Surrogate-model predictions

Compound	Space group	System	Method	Remark	Result
monoclinic HfO2	P21/c	Re on Hf's site next to interstitial Co	ML-HSE06	shallow levels aren't counted	transition level above valence band (+2/+1) 3.34 eV
GaN (gallium nitride)	-	Cl-As pair (Cl_N–As_N)	ML-predicted HSE06	-	binding energy (positive if they attract) (As_N(0) + Cl_N(0) → As_N–Cl_N(0)) 0.15 eV
3C-silicon carbide	F-43m, no. 216	Cr-vacancy pair (Cr_i–Va_Si)	ML-estimated HSE06	-	binding energy (positive if they attract) (v_Si(-1) + Cr_i(0) → v_Si–Cr_i(-1)) 4.06 eV
AlN (aluminum nitride)	-	Fe-Mn pair (Fe_i–Mn_Al)	estimated HSE06	-	binding energy (positive if they attract) (Mn_Al(-1) + Fe_i(0) → Mn_Al–Fe_i(-1)) 0.48 eV
α-Al2O3	R-3c	interstitial H next to interstitial Na	ML-HSE06	-	binding energy (positive if they attract) (H_i(-1) + Na_i(-1) → H_i–Na_i(-2)) 0.25 eV
baddeleyite (zirconia)	-	O-Ni pair (O_i–Ni_Zr)	estimated HSE06	-	binding energy (positive if they attract) (Ni_Zr(-1) + O_i(0) → Ni_Zr–O_i(-1)) 0.77 eV
GaAs (gallium arsenide)	-	In-Al pair (In_Ga–Al_Ga)	ML-estimated HSE06	-	binding energy (positive if they attract) (Al_Ga(0) + In_Ga(0) → Al_Ga–In_Ga(0)) -0.01 eV
alpha-quartz SiO2	P3221	As on Si's site next to Y on Si's site	ML-estimated HSE06	-	binding energy (positive if they attract) (between neutral defects) 4.08 eV